Estimates from a network trained on simulations:

Within ML-r2SCAN, Pt3Ru on amorphous HfO2 (remark: a learned potential made the glass) is found to have a unrelaxed work of separation of 1.64 J/m².

C13H9ClO4 (P21) was studied in ML-r²SCAN+rVV10, where its electron effective mass equals 7.8 electron masses.

Within ML-r²SCAN+rVV10 with HSE06 band edges, substitutional nitrogen on the sulfur site (N_S) in Bi2OS2 (P4/nmm) (at the chemical potential limit most favorable to the defect) (remark: further charges may be stable) is found to have a formation energy with Fermi level in mid gap of 2.87 eV.

WPd6Au (P4/mmm) was studied in ML-r2SCAN, where its predicted band gap equals 0.00 eV.

Within ML-r2SCAN, Ti6AlN4 (Cmcm) is found to have a phonon-limited resistivity at 300 K of 54 μΩ cm.

amorphous Sb29Ge17Te54 was studied in ML-HSE06 (remark: a learned potential made the glass), where its predicted gap without tail states equals 1.20 eV.

Within ML-RPBE, the ZrHf2Co(001) surface (P4/nmm) is found to have an adsorption energy of N by RPBE of -2.99 eV.

The (101) surface of NaCa4InS6 (C2/m) (from the bulk band edges) was studied in ML-HSE06, where its ionization energy equals 5.63 eV.

HfSb2O7 (P1) was studied in ML-r²SCAN+rVV10, where its formation energy equals -2.19 eV per atom.

Hf2TaVN2 (P4mm) was studied in ML-r2SCAN, where its formation energy equals -1.30 eV per atom.

Within ML-r2SCAN, Mg7AlSbTe7 (Pmm2) is found to have an electronic permittivity by r2SCAN of 5.61.

Within ML-r²SCAN+rVV10, the PbLaSe2I(0001) surface (P321) is found to have an ionization energy of 6.18 eV.